Estimates, from a fitted model

For each compound: ML-estimated thermal conductivity k [W/(cm K)]; ML-estimated enthalpy of formation [eV/at.]; ML-estimated Debye temperature [K]; ML-estimated microhardness [GPa]
Zr5Sn2P2 0.065 -1.1 310 7.5
LiGa5Se8 0.0225 -0.9 240 3.20
LiCeGa 0.0181 -0.44 230 2.71
Cu2Te2P 0.0244 -0.11 190 2.30
Y2Hf2Co4Si2O15 0.0244 -2.9 470 9.5
Si0.2075Hf0.6225GeTe4 0.0079 -0.43 170 1.69
Fe0.82Ti0.18NiAs 0.0185 -0.35 340 6.8
SrAgS4P 0.0083 -1.0 250 1.99
Ca2.96Fe0.04Al2Si3O12H0.28 0.060 -3.4 810 14.3
Eu2NI 0.0194 -1.5 200 2.68
SnPt2.85Rh0.15 0.059 -0.49 240 3.09
Ga3Te4 0.0170 -0.58 190 2.44
GdAsP2 0.0270 -0.9 300 5.1
BeAgAs 0.0319 -0.10 290 3.21
Ti0.69Ta0.31 [#191] 0.132 -0.02 230 3.94
Rb2Hg3S4 0.0054 -0.69 140 0.85
As13Tl3Se21 0.0075 -0.18 170 0.76
Ge0.4Pt0.6Se2 0.0470 -0.39 210 1.68
Tb9Mg4Ga3Se2S20 0.0122 -1.9 300 4.69
K2HfO3 0.0241 -2.8 320 3.14
Mg2Ge0.1Si0.9 0.0471 -0.24 570 5.3
SrSc2Cr2P6O22 0.0301 -2.8 540 8.9
chromium diarsenide 0.064 -0.22 430 7.1
Ag3VSe4 0.0075 -0.34 150 1.28